# Learned estimates of DFT results for real and hypothetical materials (not simulated directly)

C16H13N3O (Pc) | ML-r²SCAN+rVV10 | predicted band gap: 2.60 eV
P63/mmc Zr3Al3C5(0001) on Imma Zn2SnO4(010) [spinel (110)] | ML-r²SCAN+rVV10 (remark: this method failed a lab check) | work of separation: 3.71 J/m²
LiRaInMoO6(110) surface (Pna21, #33) | ML-r²SCAN | surface energy: 0.71 J/m2
Th-Tc-Al compound Th2TcAl3 (P63/mmc, #194) | ML-r²SCAN | bulk modulus: 107 GPa
KHC5O4S2 (P21/c, #14), neutral missing potassium atom, K-rich limit | ML-r²SCAN | formation energy: 3.96 eV
LaAlO3/BaSnO3, coherently strained to (001)-oriented SrTiO3 | an ML model of a dielectric-dependent hybrid+SOC (remark: this method failed a lab check) | hole barrier from the first layer into the second: 0.67 eV
Be2SiO4 (Pc, #7) | ML-r²SCAN, quasi-harmonic to first order | mean linear thermal expansion at 300 K by r2SCAN: 4.2 10⁻⁶/K
NaY3F10 (Fm-3m) | ML-r²SCAN | mean electron effective mass: 1.15 m_e
GdGaO3 (100) (Pnma) covered by Cu3PSe4 (010) (Pmn21), coincidence cell 2 | ML-r²SCAN+rVV10 with HSE06 band edges (remark: 4f levels left out) | valence offset (film less substrate): 3.10 eV
ScNi2Ga–AlP (001) interface | ML-r²SCAN with HSE06 band edges (remark: this method failed a lab check) | electron barrier: 0.36 eV
Mn on amorphous ZrO2, with 2 interfacial O atoms per nm² | ML-r²SCAN (remark: a learned potential made the glass) | unrelaxed work of separation: 3.06 J/m²
Al(001) on B-ended ScB2(11−21) (aluminium diboride structure) | ML-r²SCAN+rVV10 (remark: this method failed a lab check) | work of separation: 2.97 J/m²